These calculated values have been blurred a little, so none is exact.

We consider a nearest-neighbor F_O–Si_Hf pair in ferroelectric orthorhombic hafnium oxide (remark: some electrons of F_O–Si_Hf(-5) may be the host's own; F_O–Si_Hf(-5) may not be converged; the host may rearrange around F_O–Si_Hf(-5)), for which the approximate hybrid DFT (HSE06) binding energy of the complex (n-type limit, E_F = E_c, positive = bound) is about 1.9 eV.
The entry for the InAlP2(001)–Ni3B interface (remark: this method failed its lab check) records the approximate r²SCAN with HSE06 band edges Schottky barrier to the conduction band as about 1.3 eV.
The energy of segregation per defect for the Ir Σ3(111) GB with interstitial N at site 2, according to approximate DFT (r2SCAN), is -1.18 eV.
Q: What is the approximate DFT (r2SCAN) impurity segregation energy (interface minus bulk AlN) for Te_N at the AlN/GaN(0001) interface (at a coverage of 2.85 × 10¹⁴ atoms cm⁻²)? A: -1.37 eV.
The upper-bound migration barrier for 3D percolation obtained with approximate DFT (r2SCAN) for Ag migration by the interstitial mechanism in HfO2 (Pca21, polar orthorhombic, charge 0, unpaired electrons: 1) is about 2.2 eV.
With approximate r²SCAN+rVV10 with HSE06 band edges, the band offset CBM(Ba5Sb4) − CBM(KCl) for Cmce Ba5Sb4(001) on Fm-3m KCl(100) is about -0.88 eV.
Estimated (+1/0) level relative to the valence band maximum for a nearest-neighbor B_Al–Ca_Al pair in wurtzite aluminum nitride (approximate hybrid DFT (HSE06)): 0.48 eV.
Approximate DFT (r2SCAN) predicts the formation energy ΔE_f per vacancy for diffusion of the Mg_Rh-V_Rh complex in fcc rhodium to be about 1.5 eV.
This section concerns Cd_Ga at the InAs/GaSb(001) interface (at a coverage of 1.33 × 10¹⁴ atoms cm⁻²), whose impurity segregation energy (interface minus bulk GaSb) in approximate hybrid DFT (HSE06) is -0.04 eV.
When a nearest-neighbor W_In–V_In pair in c-indium oxide (remark: the host may rearrange around W_In–v_In(+3)) is treated with approximate hybrid DFT (HSE06), the (+3/0) level relative to the valence band maximum is 1.85 eV.
Checked the approximate DFT (r2SCAN) binding energy of the complex (Ge_Al^{-1} + Zr_Al^{+1} -> (Ge_Al-Zr_Al)^{0}, positive = bound) for a nearest-neighbor Ge_Al–Zr_Al pair in sapphire (alumina) and got about 1.86 eV.
The value we adopt for the approximate hybrid DFT (HSE06) impurity segregation energy (interface minus bulk In0.25Ga0.75As) of Zn in place of Ga or In at the interface of In0.25Ga0.75As on GaAs(001) (1.56×10¹⁴ per cm²) is about 0.0 eV.
Note that the approximate r²SCAN (VASP, relaxed, spin orbit: False) ΔE_seg (bulk reference) for Sb_Si in the film at the a-Ti0.50Si0.50/Si interface (sample 23, site 10, neighbors: 7 Ti, 1 Si) is about -0.94 eV.
The approximate hybrid DFT (HSE06) impurity segregation energy (interface minus bulk GaAs) for the Cd-for-Ga or Cd-for-In substitution at the heterointerface of In0.25Ga0.75As on (001)-oriented GaAs (at a coverage of 1.56 × 10¹⁴ atoms cm⁻²) is about -0.2 eV.
Turning to diffusion of the B_C-V_C complex in diamond-cubic carbon (1- charge state, unpaired electrons: 2), the approximate DFT (r2SCAN) highest transition-state energy among solute hops amounts to about 1.31 eV.
The short answer is that the approximate r²SCAN+rVV10 with HSE06 band edges band offset CBM(RbI) − CBM(RbLaS2) for a Fm-3m RbI(110)/R-3m RbLaS2(10-14) stack is about 0.7 eV.
